{"formula": "Ti(0001)/Mg-terminated KMgF₃(001) interface", "xc": "ML-r²SCAN+rVV10 with HSE06 band edges", "electron barrier height [eV]": 3.09}
{"formula": "InAsO₃(001)", "sg": "Pnma", "case": "from the bulk band edges", "xc": "ML-HSE06", "valence band maximum below the vacuum level [eV]": 6.47}
{"formula": "ScZn₆In₂N₃O₆", "sg": "Imm2", "xc": "ML-r²SCAN+rVV10", "estimated band gap [eV]": 0.80}
{"formula": "GdHo₃U₆Co₃Ni₂₉", "sg": "R3̄m", "xc": "ML-r2SCAN", "intraband plasma frequency [eV]": 1.83}